Estimates for ideal, clean interfaces

| Crystal | Theory | Remark | Work of separation [J/m²] |
|---|---|---|---|
| Ta$_2$C(0001) [P$\bar{3}$m1] with a Ni$_3$N(0001) [P6$_3$22] overlayer | surrogate r2SCAN+rVV10 | - | 5.77 |
| Bi$_2$SiO$_5$(100) [Cmc2$_1$] with a ScSi(001) [Cmcm] overlayer | surrogate r2SCAN+rVV10 | this method failed a lab check: work of separation | 2.64 |
| film of CuAu(101) on orthorhombic perovskite-structured LaGaO$_3$(100) | surrogate r2SCAN+rVV10 | this method failed a lab check: a work of adhesion's change between two substrates | 1.01 |
| CaO(100) [Fm$\bar{3}$m] with a MgSiAs$_2$(101) [I$\bar{4}$2d] overlayer | surrogate r2SCAN+rVV10 | - | 0.83 |
| Ti$_5$Te$_4$(100) [I4/m] with a RuAl(100) [Pm$\bar{3}$m] overlayer | surrogate r2SCAN+rVV10 | - | 3.25 |
| Ca(111) [Fm$\bar{3}$m] with a HfTe$_2$(0001) [P$\bar{3}$m1] overlayer | surrogate r2SCAN+rVV10 | - | 1.68 |
| GeF$_2$(100) [P2$_1$2$_1$2$_1$] with a ZrB$_{12}$(100) [Fm$\bar{3}$m] overlayer | surrogate r2SCAN+rVV10 | this method failed a lab check: work of separation | 1.09 |
| Cu$_2$CdSnS$_4$(001) [I$\bar{4}$2m] with a Sr$_2$Ta$_2$O$_7$(010) [Cmcm] overlayer | surrogate r2SCAN+rVV10 | - | 0.43 |